Properties predicted by machine learning for possibly hypothetical materials:

crystal  theory  remark  Young's modulus [GPa]
amorphous P62Ta30Zr8 oxynitride with 10% N  ML-r²SCAN+rVV10  a learned potential made the glass  73
non-crystalline As$_{34}$Se$_{61}$Ti$_{5}$  ML-r²SCAN+rVV10  a learned potential made the glass  16
amorphous Ag18Se45Y37  ML-r²SCAN+rVV10  a learned potential made the glass  53
non-crystalline 40.8La$_{2}$O$_{3}$–31GeO$_{2}$–28.2HfO$_{2}$ (mol%)  ML-r²SCAN+rVV10  a learned potential made the glass  88
non-crystalline 49Sc$_{2}$O$_{3}$–34Y$_{2}$O$_{3}$–17B$_{2}$O$_{3}$ (mol%)  ML-r²SCAN+rVV10  a learned potential made the glass  118
amorphous Zn83Sn17 oxide  ML-r²SCAN+rVV10  a learned potential made the glass  101
non-crystalline 43.8SiO$_{2}$–24.7GeO$_{2}$–12.4Al$_{2}$O$_{3}$–19.1ZrO$_{2}$ (mol%)  ML-r²SCAN+rVV10  a learned potential made the glass  75
non-crystalline S$_{36}$Te$_{64}$  ML-r²SCAN+rVV10  a learned potential made the glass  18
amorphous Hf75B6Zr9Ta10  ML-DFT-r2SCAN  a learned potential made the glass; the modulus is about 15% above a fully relaxed glass's  91
non-crystalline 61.3In$_{2}$O$_{3}$–31.9MgO–6.7Nb$_{2}$O$_{5}$ (mol%)  ML-r²SCAN+rVV10  a learned potential made the glass  109
non-crystalline 52.7HfO$_{2}$–37.4TiO$_{2}$–9.9Al$_{2}$O$_{3}$ (mol%)  ML-r²SCAN+rVV10  a learned potential made the glass  142
a-Co$_{71}$Ta$_{29}$  ML-DFT-r2SCAN  a learned potential made the glass; the modulus is about 15% above a fully relaxed glass's  171
amorphous Si48Te36Se16  ML-r²SCAN+rVV10  a learned potential made the glass  27
non-crystalline 52.7Al$_{2}$O$_{3}$–42.7SiO$_{2}$–4.6MgO (mol%)  ML-r²SCAN+rVV10  a learned potential made the glass  124
non-crystalline S$_{58}$N$_{42}$ (2.782 g/cm3)  ML-r²SCAN+rVV10  a learned potential made the glass  86
non-crystalline 40.8In$_{2}$O$_{3}$–50.7SnO$_{2}$–8.5ZnO (mol%)  ML-r²SCAN+rVV10  a learned potential made the glass  114
non-crystalline Ge$_{49}$Ga$_{7}$Te$_{36}$S$_{8}$  ML-r²SCAN+rVV10  a learned potential made the glass  37
non-crystalline 47.7GeO$_{2}$–33.2TiO$_{2}$–15.5ZrO$_{2}$–3.6Nb$_{2}$O$_{5}$ (mol%)  ML-r²SCAN+rVV10  a learned potential made the glass  79
non-crystalline 86.9Nb$_{2}$O$_{5}$–13.1TiO$_{2}$ (mol%)  ML-r²SCAN+rVV10  a learned potential made the glass  67
non-crystalline 78.9HfO$_{2}$–15.8SiO$_{2}$–5.3Y$_{2}$O$_{3}$ (mol%)  ML-r²SCAN+rVV10  a learned potential made the glass  133
amorphous Ge4Se79S17  ML-r²SCAN+rVV10  a learned potential made the glass  11
non-crystalline 85TiO$_{2}$–11.4PbO–3.6Bi$_{2}$O$_{3}$ (mol%)  ML-r²SCAN+rVV10  a learned potential made the glass  100
non-crystalline 64.8MgO–25.3ZnO–9.9Al$_{2}$O$_{3}$ (mol%)  ML-r²SCAN+rVV10  a learned potential made the glass  117
non-crystalline 81.7ZnO–13.6K$_{2}$O–2.4B$_{2}$O$_{3}$–2.4Na$_{2}$O (mol%)  ML-r²SCAN+rVV10  a learned potential made the glass  55
non-crystalline 70.1SiO$_{2}$–20.8B$_{2}$O$_{3}$–9.1Na$_{2}$O (mol%)  ML-r²SCAN+rVV10  a learned potential made the glass  45
a-La$_{42}$Ca$_{35}$Ti$_{23}$  ML-DFT-r2SCAN  a learned potential made the glass; the modulus is about 15% above a fully relaxed glass's  25
non-crystalline 79.5MgO–20.5B$_{2}$O$_{3}$ (mol%)  ML-r²SCAN+rVV10  a learned potential made the glass  104
amorphous Si57B43 oxynitride with 40% N  ML-r²SCAN+rVV10  a learned potential made the glass  96
amorphous Ni55B32Co13  ML-DFT-r2SCAN  a learned potential made the glass; the modulus is about 15% above a fully relaxed glass's  162
non-crystalline Sr$_{41}$Se$_{59}$  ML-r²SCAN+rVV10  a learned potential made the glass  34
amorphous Nb59Hf41 oxide  ML-r²SCAN+rVV10  a learned potential made the glass  93
amorphous Cu62In38 oxide  ML-r²SCAN+rVV10  a learned potential made the glass  90